# A fitted model's guesses for materials that may not exist (not first-principles results)

Lu2FeCoO6 (space group P4/nbm, No. 125); ML-r2SCAN+U; E(next same-spin CB) − E(lowest CB) 0.02 eV
Sr3In2WO9 (space group P-3m1, No. 164); ML-DFT-r2SCAN; spacing of the two lowest CBs 0.05 eV
AcSc2Bi3 (space group Immm); ML-r2SCAN+rVV10; ε″ (interband, 3 eV) 15.2
LaWGe3 (space group Pmc21, No. 26); ML-DFT-r2SCAN; ε″ (interband, 0.75 eV) 28.4
Rb2Ag2SeS (space group Amm2, No. 38); ML-r2SCAN+rVV10 shifted to the HSE06 gap; long-wavelength refractive index 2.08
C7H7MnPO6 (space group C2/c, No. 15); ML-r2SCAN+rVV10; predicted change in the smallest direct energy gap per unit volumetric strain 2.96 eV
Ba3AgSbO6 (space group R-3c, No. 167), at 300 K; ML-DFT-r2SCAN; median vg (heat carriers) 2.19 km/s
Ni4Ge (space group R-3m, No. 166); ML-DFT-r2SCAN; cohesive energy of the solid 4.63 eV/atom